Predictions of a model fitted to DFT for materials that may not exist (not simulated directly):

ML-r2SCAN+rVV10 run on Y4SnTe2S [Imma] finished: plasma frequency = 3.28 eV